According to ML-r2SCAN meta-GGA, GaSb(100) contacted by ScRh3 has an interface energy E_int of -0.1 J/m².